Approximate values from a learned model (not simulated directly):

Task: estimate the ML-r2SCAN with hybrid band edges result for the In0.5Er0.5O1.29N0.14/GaN heterojunction (remark: a learned potential made the glass; this method failed a lab check; 4f levels left out).
Answer: CBM of In0.5Er0.5O1.29N0.14 relative to GaN -0.59 eV